Surrogate-model predictions (not simulated directly)

tetragonal Pb2GeTiO6 [I4mm]; ML-r2SCAN + SOC; conduction spin splitting coefficient α: 0.2252 eV Å
tetragonal TiRu4Si2 [P4_2/mnm]; ML-r²SCAN; largest atomic moment: 0.39 μB
orthorhombic Ca2ScAlSe5 [Cmc2_1]; ML-r2SCAN + SOC; conduction spin splitting: 0.0 meV
orthorhombic Y2Te5 [Cmcm]; ML-r2SCAN+rVV10; reflectance (650 nm): 54.4 %